Estimates, from a fitted model

The ML-estimated ionization potential of CrAu₃S₃ is on the order of 5.8 eV.